Neural-network predictions (not calculations).

Within ML-r²SCAN with HSE06 band edges, the Ti₃Ga/In₂AsP(110) metal-semiconductor junction (remark: this method failed a lab check) is found to have a Schottky barrier height for electrons of -0.13 eV.
A neutral missing S atom (v_S) in Y₃Mg₂CrS₈ (R3̄m) (S-rich) was studied in ML-r²SCAN+rVV10, where its energy of formation equals 4.22 eV.
germanium boron calcium oxide glass (B/(Ge+B+Ca) = 0.36, Ca/(Ge+B+Ca) = 0.22) was studied in ML-r²SCAN with HSE06's shift (remark: a learned potential made the glass; this method failed a lab check), where its predicted Tauc-plot optical bandgap equals 5.18 eV.
Within ML-r²SCAN with HSE06 band edges, the ReSi/diamond(110) metal-semiconductor junction (remark: this method failed a lab check) is found to have a Schottky barrier height for electrons of 4.52 eV.
Mg₂₈CdZn₂SnO₃₂ (I4/mmm) was studied in ML-r²SCAN, where its electron effective mass equals 0.50 m0.
Within ML-r²SCAN+rVV10, FeNi(101) [P4/mmm] grown on RuO₂(101) [P4₂/mnm] (remark: this method failed a lab check) is found to have a W_sep of 3.29 J m⁻².
Within ML-r²SCAN+U, UV₃O₁₀ (Imm2) is found to have a predicted E_gap of 1.07 eV.
Within ML-r²SCAN, largely disordered Ir3La on amorphous ZrO2 with 2 O/nm² between them (remark: a learned potential made the glass) is found to have a work of separation with slabs frozen at the interface geometry of 3.51 J m⁻².
Within ML-r²SCAN, the (101) LuAgSe₂ surface (Pnma) is found to have an ionization energy of 5.42 eV.
a Re(101̄0) contact to single-layer InSe was studied in ML-r²SCAN+rVV10 with HSE06 band edges (remark: this method failed a lab check), where its Schottky barrier height for electrons equals 1.05 eV.
GeAlON glass (32.4 at.% Ge, 5.7 at.% Al, 39 at.% O and 22.9 at.% N) was studied in ML-r²SCAN (remark: a learned potential made the glass), where its E_form equals -1.62 eV per atom.
indium zinc silicon oxide glass (Zn/(In+Zn+Si) = 0.35, Si/(In+Zn+Si) = 0.12) was studied in ML-r²SCAN+rVV10 (remark: a learned potential made the glass), where its E_form equals -1.89 eV per atom.